# Properties predicted by machine learning for known or invented materials

[ML-revTPSS] monoclinic Sr₂Si₂Ag₄Ge₂S₅O₈ (space group Cm): predicted bandgap = 0.80 eV
[ML-r2SCAN meta-GGA] cubic ReAuBi (space group F-43m): predicted bandgap = 0.00 eV